(0001) LiNO₃ surface in No. 167, from the bulk band edges; ML-r²SCAN; E_vac − E_VBM 6.68 eV
(112̄0) Ba₃(BS₃)₂ surface in No. 167, from the bulk band edges; ML-HSE; E_vac − E_VBM 4.74 eV
Ra2GeTe2S2 in P21/m, (10-1) surface, from the bulk band edges; ML-HSE; E_vac − E_VBM 4.41 eV
LiBe4P3 in I-4m2, (101) surface, from the bulk band edges; ML-HSE; E_vac − E_VBM 4.44 eV